1. MoCr₂Ir₅ in Fmm2, #42: ML-r2SCAN rigidity modulus 170 GPa